This document contains no calculations or measurements, only machine-learned estimates of what each named method would give. Some random noise has been added.

[ML-predicted r2SCAN] The interfacial segregation energy for Pt2Ga3 on Ge(001) with C occupying one Ge site at the interface (remark: an idealized interface) is -0.4 eV.
Within the ML-predicted r2SCAN approximation, the dopant segregation energy (positive if the dopant prefers the semiconductor interior to every interface site) for N occupying one Ge site at the buried interface of Er5Si3-covered Ge(111) (remark: an idealized interface) takes the value -3.8 eV.
ML-predicted HSE06 puts the neutral-pair binding energy (positive when the pair is more stable than its separate neutral parts) for C on the Si sublattice with Pt occupying one Si site as its nearest neighbour in Si3N4 at 1.17 eV.
Note on one As atom in place of a host O atom next to substitutional Au on the In site in crystalline InGaZnO4, with Ga and Zn ordered in rows: pair binding energy (energy of the isolated neutral defects minus that of the neutral pair) with ML-predicted HSE06 is 1.0 eV.
ML-predicted HSE06 binding energy of the added interstitial for Pt at an interstitial site added to a vacancy decorated with two Se on adjacent substitutional sites in Si (remark: all defects neutral): 2.64 eV.
Note on the NiAl(110)/Si-ended CoSi(111) (FeSi structure) junction incorporating O at a dose of 1.3e15 cm^-2 (remark: this method has passed no lab check, and failed one on pairs that react): film-substrate work of separation (including relaxation, with the impurity remaining on the surface where it is more stable) with ML-predicted r2SCAN+rVV10 is 1.2 J/m2.
Within the ML-predicted HSE06 approximation, the interstitial-to-cluster binding energy for the defect in Si (Fd-3m) made by adding interstitial O to the Te3V cluster (remark: all defects neutral) takes the value 0.6 eV.
For reference, the ML-predicted r2SCAN+rVV10 work of adhesion (energy per area to part the interface into relaxed surfaces, leaving the impurity where the energy is lower) for the Co(0001)/WO3(001) (monoclinic tungsten trioxide structure) boundary decorated with B at 1/4 monolayer coverage (remark: this method failed a lab check: a work of adhesion's change between two substrates) is 1.4 J/m².
With the ML-predicted r2SCAN functional, the interfacial work of separation for the Ga(010)-on-BeO(11-20) (wurtzite structure) interface carrying 1.50 ML of H (remark: not checked against measurements) works out to 0.0 J/m².
Our ML-predicted HSE06 estimate of the neutral-pair binding energy (positive when the pair is more stable than its separate neutral parts) for Ru at a site normally held by W directly beside the Zr_i defect in bulk 2H-WS2 is 1.59 eV.
Question: For interstitial Zn attached to a vacancy whose nearest neighbours include four Al in Si, what is the interstitial binding energy (relative to the existing neutral cluster and a distant neutral interstitial, positive if bound) in ML-predicted HSE06? Answer: 1.83 eV.
According to ML-predicted HSE06, the association energy (energy released on pairing, with all species neutral) for the Ca_In substitutional defect in the first coordination shell of a single Ti interstitial in In0.5Ga0.5As, with In and Ga in alternate (001) planes (the real alloy is mostly random) equals 1.9 eV.
The short answer is that the ML-predicted r2SCAN+rVV10 film-substrate work of separation (including relaxation, with the impurity remaining on the surface where it is more stable) for the Sb(0001)/corundum-type Al2O3(0001) interface with N at 1.22 monolayer coverage (remark: this method failed a lab check: a work of adhesion's change between two substrates) is 0.5 J/m².
For reference, the ML-predicted r2SCAN minimum segregation energy (interface minus semiconductor interior, at the most favourable site) for the Ta_i defect at the interface of Ge(110) with an overlayer of Ni3Ge (remark: an idealized interface) is -2.5 eV.
What does ML-predicted HSE06 give for the binding energy (drop in energy from two distant neutral defects to one neutral pair) of one Ti atom in place of a host Zn atom and the Mn_i defect side by side in InGaZnO4? 0.0 eV.
